Machine-learning estimates for possibly hypothetical materials (not first-principles results)

[ML-r2SCAN meta-GGA] RhSeAuIn (F-43m): reflectance at 633 nm = 46.7 %
[ML-r2SCAN meta-GGA] Ti3VZn2 (P4/mmm): Debye temperature = 397 K